Estimates from a network trained on simulations.

ML-r2SCAN shifted to the HSE06 gap predicts that CsAsSeO5 (space group P-1) has a refractive index extrapolated to infinite wavelength of 1.7.

ML-r2SCAN shifted to the HSE06 gap gives Li$_{4}$Hf$_{3}$S$_{8}$ (lithium hafnium sulfide) (space group R$\bar{3}$m) a refractive index extrapolated to infinite wavelength of 2.5.

ML-r2SCAN+rVV10 shifted to the HSE06 gap gives PtTiF$_{6}$ (platinum titanium fluoride) (space group C2/m) a refractive index extrapolated to infinite wavelength of 1.8.

ML-r2SCAN+U shifted to the HSE06 gap predicts that Mg30AlCrO32 (space group P4/mmm) has a refractive index extrapolated to infinite wavelength of 1.7.

ML-r2SCAN shifted to the HSE06 gap predicts that Fr$_{2}$LiRh$_{3}$F$_{12}$ (francium lithium rhodium fluoride) (space group P$\bar{1}$) has a refractive index extrapolated to infinite wavelength of 1.7.

ML-r2SCAN shifted to the HSE06 gap gives LiBi3S5 (space group C2/m) a refractive index extrapolated to infinite wavelength of 3.4.

ML-r2SCAN shifted to the HSE06 gap gives MgTa2O6 (space group Pm-3) a refractive index extrapolated to infinite wavelength of 2.1.

ML-r2SCAN shifted to the HSE06 gap gives KCo$_{2}$RuO$_{5}$ (potassium cobalt ruthenium oxide) (space group Pc) a refractive index extrapolated to infinite wavelength of 2.5.

ML-r2SCAN+rVV10 shifted to the HSE06 gap predicts that C$_{12}$H$_{12}$Cl$_{6}$O$_{2}$ (space group P2$_{1}$/c) has a refractive index extrapolated to infinite wavelength of 1.7.

ML-r2SCAN+rVV10 shifted to the HSE06 gap gives AgZn$_{2}$InS$_{4}$ (silver zinc indium sulfide) (space group Pmc2$_{1}$) a refractive index extrapolated to infinite wavelength of 2.4.

ML-r2SCAN shifted to the HSE06 gap gives CaCdZrO$_{4}$ (calcium cadmium zirconium oxide) (space group Imma) a refractive index extrapolated to infinite wavelength of 1.9.

ML-r2SCAN+rVV10 shifted to the HSE06 gap gives Rb2AgPS4 (space group P-1) a refractive index extrapolated to infinite wavelength of 2.1.

ML-r2SCAN shifted to the HSE06 gap gives Cs2RuO4(O2) (space group Immm) a refractive index extrapolated to infinite wavelength of 2.0.

ML-r2SCAN+rVV10 shifted to the HSE06 gap gives InGaSe3 (space group R3m) a refractive index extrapolated to infinite wavelength of 2.8.

ML-r2SCAN+U shifted to the HSE06 gap gives Ra$_{4}$Mn$_{3}$SiO$_{12}$ (space group R$\bar{3}$m) a refractive index extrapolated to infinite wavelength of 2.2.

ML-r2SCAN+U shifted to the HSE06 gap predicts that CaBiFeTiO$_{6}$ (space group F$\bar{4}$3m) has a refractive index extrapolated to infinite wavelength of 2.4.